# ML estimates for known or invented materials

Within ML-RPBE, the (101̄) surface plane of Mg₄W₂O₉ (space group C2/c) is found to have an adsorption energy of C by RPBE of 4.0 eV.
La6Mg23Ti2VTe7 (space group I4mm) was studied in ML-r2SCAN+rVV10, where its energy of formation equals -0.5 eV/atom.
Within ML-DFT-r2SCAN, Mn5Zr4Ag (space group P4/mmm) is found to have a shear modulus of 45 GPa.
Within ML-HSE06+SOC, the interface of Al₀.₉₃₇₅Ga₀.₀₆₂₅P₀.₂₅Sb₀.₇₅ with In₀.₂₅Al₀.₇₅As₀.₃₇₅Sb₀.₆₂₅ on InP(001) (remark: this method failed a lab check) is found to have an electron barrier from the first layer into the second of 0.1 eV.
Within ML-r2SCAN+rVV10, Pt(001) on Ti-ended Ti3SiC2(0001) (312 MAX structure) (remark: this method failed a lab check) is found to have a work of separation of 6.4 J/m².
In0.0625Al0.875Ga0.0625As/In0.3125Al0.5625Ga0.125As0.3125P0.6875 on InAs(001) was studied in ML-HSE06+SOC (remark: this method failed a lab check), where its electron barrier from the first layer into the second equals -0.1 eV.
NaCaMnO₄ (space group Pnma) was studied in ML-r2SCAN+U, where its energy of formation equals -2.2 eV/atom.
Pa6VPd6Pb3S19 (space group P-1) was studied in ML-DFT-HSE06 (remark: without LO-TO splitting), where its top optical phonon equals 371 cm-1.
Within ML-DFT-r2SCAN, the (113) surface of Co13Sn2 (space group P-1) is found to have a surface energy of 1.7 J/m2.
Within ML-DFT-r2SCAN, Mn in Ni at 700 K is found to have a free energy of segregation to grain boundaries of -0.2 eV.
a bilayer of NaF(H₂O)₂ was studied in ML-r2SCAN+rVV10 (remark: this method failed a lab check), where its work of separation equals 0.55 J/m².
Cd₄TeSe₃ (space group I4̄2m) was studied in ML-r2SCAN+rVV10, where its bulk modulus equals 51 GPa.